Q: What does ML-r2SCAN, quasi-harmonic to first order give for Ta2Ga2CoNi7 [Pbcm, orthorhombic]?
A: The mean linear thermal expansion coefficient at 300 K from r2SCAN is 10.1 ×10⁻⁶ K⁻¹.

Q: What does ML-r2SCAN, quasi-harmonic to first order give for LiHf6WN4 [P3, trigonal]?
A: The mean linear thermal expansion coefficient at 300 K from r2SCAN is 6.6 ×10⁻⁶ K⁻¹.

Q: What does ML-DFT-r2SCAN give for K2SnSi6O15 [P-1]?
A: The orientation-averaged linear expansion coefficient α(300 K) is 6.8 ×10⁻⁶ K⁻¹.

Q: What does ML-DFT-r2SCAN give for Hf2Co4Cu2Te9 [R-3m]?
A: The orientation-averaged linear expansion coefficient α(300 K) is 12.3 ×10⁻⁶ K⁻¹.

Q: What does ML-r2SCAN, quasi-harmonic to first order give for Be15MoH6W3Se20 [I-4, tetragonal]?
A: The mean linear thermal expansion coefficient at 300 K from r2SCAN is 7.2 ×10⁻⁶ K⁻¹.

Task: estimate the ML-r2SCAN, quasi-harmonic to first order result for MgNb2S2 [C2/c, monoclinic].
Answer: mean linear thermal expansion coefficient at 300 K from r2SCAN 9.5 ×10⁻⁶ K⁻¹

Q: What does ML-r2SCAN+rVV10 give for Tl2In2Po3Se [I4/mcm, tetragonal]?
A: The orientation-averaged linear expansion coefficient α(300 K) is 22.1 ×10⁻⁶ K⁻¹.

Task: estimate the ML-DFT-r2SCAN result for Sr35YAl2Ag7Au3 [P4/m].
Answer: orientation-averaged linear expansion coefficient α(300 K) 17.5 ×10⁻⁶ K⁻¹

Q: What does ML-r2SCAN, quasi-harmonic to first order give for Sr2RuInN [P4/mmm, tetragonal]?
A: The mean linear thermal expansion coefficient at 300 K from r2SCAN is 12.2 ×10⁻⁶ K⁻¹.

Task: estimate the ML-r2SCAN, quasi-harmonic to first order result for Zr4Ti4Ge3TeAs6 [Pmm2, orthorhombic].
Answer: mean linear thermal expansion coefficient at 300 K from r2SCAN 9.9 ×10⁻⁶ K⁻¹

Q: What does ML-DFT-r2SCAN give for Fe2MnGe [Cmcm]?
A: The orientation-averaged linear expansion coefficient α(300 K) is 14.7 ×10⁻⁶ K⁻¹.

Task: estimate the ML-r2SCAN+rVV10 result for In3CrS6 [R3, rhombohedral].
Answer: orientation-averaged linear expansion coefficient α(300 K) 8.7 ×10⁻⁶ K⁻¹

Task: estimate the ML-DFT-r2SCAN result for Ta6NbW2 [C2/m, monoclinic].
Answer: orientation-averaged linear expansion coefficient α(300 K) 5.9 ×10⁻⁶ K⁻¹

Task: estimate the ML-DFT-r2SCAN result for YCo12B6 [R-3m, rhombohedral].
Answer: orientation-averaged linear expansion coefficient α(300 K) 9.1 ×10⁻⁶ K⁻¹

Task: estimate the ML-r2SCAN, quasi-harmonic to first order result for NiPtTeO6 [P42nm].
Answer: mean linear thermal expansion coefficient at 300 K from r2SCAN 4.7 ×10⁻⁶ K⁻¹

Task: estimate the ML-r2SCAN, quasi-harmonic to first order result for Sc4Ni3Si [R-3m].
Answer: mean linear thermal expansion coefficient at 300 K from r2SCAN 13.4 ×10⁻⁶ K⁻¹

Task: estimate the ML-DFT-r2SCAN result for Y6MoO12 [R-3, rhombohedral].
Answer: orientation-averaged linear expansion coefficient α(300 K) 8.8 ×10⁻⁶ K⁻¹

Task: estimate the ML-DFT-r2SCAN result for Y2AgBiO6 [R3, rhombohedral].
Answer: orientation-averaged linear expansion coefficient α(300 K) 7.1 ×10⁻⁶ K⁻¹

Task: estimate the ML-DFT-r2SCAN result for MgSc10Cu6Au3 [Pc, monoclinic].
Answer: orientation-averaged linear expansion coefficient α(300 K) 12.8 ×10⁻⁶ K⁻¹

Q: What does ML-DFT-r2SCAN give for Ca3ZrZn2CuAu3 [P3m1]?
A: The orientation-averaged linear expansion coefficient α(300 K) is 15.6 ×10⁻⁶ K⁻¹.

Q: What does ML-DFT-r2SCAN give for Ag14Au7Se5S10 [Pmm2, orthorhombic]?
A: The orientation-averaged linear expansion coefficient α(300 K) is 9.4 ×10⁻⁶ K⁻¹.

Q: What does ML-r2SCAN, quasi-harmonic to first order give for Ti2Cu3Ni [P4332, cubic]?
A: The mean linear thermal expansion coefficient at 300 K from r2SCAN is 11.1 ×10⁻⁶ K⁻¹.

Task: estimate the ML-DFT-r2SCAN result for Sc2Zr2O7 [C2/m, monoclinic].
Answer: orientation-averaged linear expansion coefficient α(300 K) 1.7 ×10⁻⁶ K⁻¹

Task: estimate the ML-r2SCAN, quasi-harmonic to first order result for Sc5Pd6In [Immm, orthorhombic].
Answer: mean linear thermal expansion coefficient at 300 K from r2SCAN 13.2 ×10⁻⁶ K⁻¹

Q: What does ML-DFT-r2SCAN give for Li4PdZrO6 [P-31m]?
A: The orientation-averaged linear expansion coefficient α(300 K) is 18.8 ×10⁻⁶ K⁻¹.

Q: What does ML-r2SCAN, quasi-harmonic to first order give for HfSi3O4 [Cmmm]?
A: The mean linear thermal expansion coefficient at 300 K from r2SCAN is 4.9 ×10⁻⁶ K⁻¹.

Q: What does ML-r2SCAN, quasi-harmonic to first order give for NaMgTbWO6 [P1, triclinic]?
A: The mean linear thermal expansion coefficient at 300 K from r2SCAN is 10.5 ×10⁻⁶ K⁻¹.

Task: estimate the ML-r2SCAN, quasi-harmonic to first order result for Zr3O3N2 [C2, monoclinic].
Answer: mean linear thermal expansion coefficient at 300 K from r2SCAN 4.7 ×10⁻⁶ K⁻¹

Q: What does ML-r2SCAN+rVV10 give for W2SeO3 [P3m1, trigonal]?
A: The orientation-averaged linear expansion coefficient α(300 K) is 5.8 ×10⁻⁶ K⁻¹.

Q: What does ML-r2SCAN, quasi-harmonic to first order give for La4Cr4NiAs8Pd3 [I-4m2, tetragonal]?
A: The mean linear thermal expansion coefficient at 300 K from r2SCAN is 12.9 ×10⁻⁶ K⁻¹.

Task: estimate the ML-r2SCAN+rVV10, quasi-harmonic to first order result for Bi2Sb3 [C2/m, monoclinic].
Answer: mean linear thermal expansion coefficient at 300 K from r2SCAN 12.0 ×10⁻⁶ K⁻¹

Task: estimate the ML-r2SCAN, quasi-harmonic to first order result for BaAgAlF6 [P312, trigonal].
Answer: mean linear thermal expansion coefficient at 300 K from r2SCAN 13.9 ×10⁻⁶ K⁻¹